Estimates, from a fitted model

For each compound: ML-estimated rigidity [gigapascals]; ML-estimated thermal conductivity [W/(m K)]; ML-estimated modulus of compression [GPa]; ML-estimated Debye temperature [K]; ML-estimated volume per atom [Å³/atom]
Al0.76Ge0.04Co6.32W0.88 is 100, 20, 209, 451, 11.56
titanium platinum manganese oxide TiPt2MnO2 is 63, 3.9, 176, 295, 12.84
gadolinium barium aluminum oxide Gd2BaAl2O7 is 90, 2.7, 155, 506, 12.27
Cs0.42Ni4Sb1.8Sn10.2 is 37, 24, 79, 244, 22.3
La3Ga2H9Se3O15 is 26, 1.1, 55, 332, 11.84
terbium aluminum carbide Tb3AlC3 is 55, 13, 98, 365, 17.46
Ba0.6CeO3Sr0.4 is 55, 2.7, 106, 374, 16.40
Ti3Ge4W6N4 is 130, 16, 249, 434, 12.83
tantalum niobium iron oxide TaNbFe2O8 is 79, 3.5, 200, 502, 11.20
manganese chromium arsenide Mn2Cr2As3 (C2/m, no. 12) is 46, 3.2, 73, 314, 15.85
LiHCICl2 is 5.3, 0.9, 11.2, 163, 22.0
Ti0.3Zr0.7B4 is 200, 45, 225, 949, 8.82
Na3BSb2 is 10, 1.9, 18.9, 189, 28.4
Zr-Pd-Sn compound Zr2.64Pd2Sn0.36 is 39, 8, 133, 233, 19.02
ErCuPBr8 is 6.1, 0.58, 12.7, 124, 30.8
barium iridium tantalum oxide Ba2IrTaO6 is 80, 4.1, 181, 387, 13.45
H8PdC4O7 is 7.0, 2.5, 12.5, 259, 10.12
TiB1.576S0.394 is 170, 40, 202, 919, 9.94
Si0.9975B0.0025 is 65, 90, 97, 631, 20.0
Mn2.76Fe0.1932Cu0.0168Pt1.03 is 66, 12, 128, 333, 14.18
Sr-Cu-Ga compound SrCuGa is 21, 25, 48.5, 238, 23.6
Ta2AlNO5 is 120, 3.9, 231, 526, 10.88
EuSbO4 is 66, 6.2, 152, 407, 13.02
Mo-Rh compound Mo3Rh is 100, 15, 278, 385, 15.12